Within ML-DFT-r2SCAN, Mo3Nb7TiTa2As (Cmmm, #65) is found to have a ħω_p of 4.0 eV. Zn4AgPdLa2 (Amm2, #38) was studied in ML-DFT-r2SCAN, where its ħω_p equals 3.5 eV. ZnCu4Pd (P-3m1, #164) was studied in ML-DFT-r2SCAN, where its ħω_p equals 7.4 eV. Within ML-DFT-r2SCAN, Ga5CaSi3 (C2/m, #12) is found to have a ħω_p of 3.7 eV. Within ML-DFT-r2SCAN, HfTmPrSrGe2 (I-4m2, #119) is found to have a ħω_p of 2.2 eV. Within ML-DFT-r2SCAN, BaTiCu4Ni3Pt (P-3m1) is found to have a ħω_p of 3.2 eV. Within ML-DFT-r2SCAN, SnPtSr2 (P4/mmm, #123) is found to have a ħω_p of 4.7 eV. Ag2Zn2Y3La3 (R-3m, #166) was studied in ML-DFT-r2SCAN, where its ħω_p equals 2.8 eV. Within ML-DFT-r2SCAN, PdCu2Te6 (P-31m, #162) is found to have a ħω_p of 5.5 eV. IrPd2Se2 (Ibam, #72) was studied in ML-DFT-r2SCAN, where its ħω_p equals 3.0 eV. Y6Sn5Pt (Cmmm) was studied in ML-DFT-r2SCAN, where its ħω_p equals 3.2 eV. Within ML-r²SCAN+rVV10, La2RbO2 (I4/mmm, #139) is found to have a ħω_p of 2.1 eV. BeFe2Si (Fm-3m, #225) was studied in ML-DFT-r2SCAN, where its ħω_p equals 5.2 eV. Sn2CoMg8 (Immm, #71) was studied in ML-DFT-r2SCAN, where its ħω_p equals 3.4 eV. Within ML-DFT-r2SCAN, In5AuSr (P4/mmm, #123) is found to have a ħω_p of 6.0 eV. Rh2Mn7La6Se12 (Immm, #71) was studied in ML-DFT-r2SCAN, where its ħω_p equals 1.1 eV. Within ML-r²SCAN+rVV10, In3IrY3Ge2 (P-62m, #189) is found to have a ħω_p of 2.8 eV. Within ML-DFT-r2SCAN, In8YLa3 (Pbcm, #57) is found to have a ħω_p of 3.0 eV. Ta3ZrC4 (Pm-3m, #221) was studied in ML-DFT-r2SCAN, where its ħω_p equals 7.4 eV. Fe20Ga5Cr3V2 (I-4m2, #119) was studied in ML-DFT-r2SCAN, where its ħω_p equals 2.9 eV. Rh9Te16 (P2/m, #10) was studied in ML-r²SCAN+rVV10, where its ħω_p equals 2.3 eV. NiTiMg (P4/nmm, #129) was studied in ML-DFT-r2SCAN, where its ħω_p equals 3.8 eV. Ta6NiPd (Pm-3) was studied in ML-DFT-r2SCAN, where its ħω_p equals 3.1 eV. Within ML-DFT-r2SCAN, Se2PtIr9 (P4/mmm, #123) is found to have a ħω_p of 4.7 eV. Within ML-DFT-r2SCAN, CaAs4Zn3 (P4/mmm, #123) is found to have a ħω_p of 4.5 eV. Within ML-DFT-r2SCAN, AlAu2AgSr (I-4m2, #119) is found to have a ħω_p of 5.6 eV. SnCuCa (P6_3/mmc, #194) was studied in ML-DFT-r2SCAN, where its ħω_p equals 4.9 eV. BaSr10Ca6 (P-31m) was studied in ML-DFT-r2SCAN, where its ħω_p equals 1.7 eV. CuScY (Pnma, #62) was studied in ML-DFT-r2SCAN, where its ħω_p equals 2.0 eV. Within ML-DFT-r2SCAN, Sc2V3Cr6S4O (R-3m) is found to have a ħω_p of 1.9 eV. AlSrSi2 (P4/mmm, #123) was studied in ML-DFT-r2SCAN, where its ħω_p equals 5.4 eV. Ba2TeSe3 (Immm, #71) was studied in ML-r²SCAN+rVV10, where its ħω_p equals 4.1 eV.